Compound & Space group & System & Method & Remark & Result \\
\hline
Ruddlesden-Popper K₃Zn₂F₇ & - & Li replacing Zn (LiZn) & ML-r2SCAN with HSE06 band edges & further charges may be stable & (0/-1) acceptor level above the valence band 1.5 eV \\
amorphous Al52La30As10Y8 oxide & - & - & ML-DFT (r2SCAN) & a learned potential made the glass & predicted bandgap energy with band tails included 4.1 eV \\
Fe1 Pd6 Ti1 & P4/mmm, no. 123 & - & ML-DFT (r2SCAN) & - & modulus of elasticity in shear 79 GPa \\
Ga5 La3 O12 & Ia3̄d, no. 230 & Be in an interstitial position (Beᵢ) & an ML model of the study of a defect (r2SCAN, against HSE06's band edges) & further charges may be stable & mid-gap defect formation energy in the most favourable chemical-potential limit 0.3 eV \\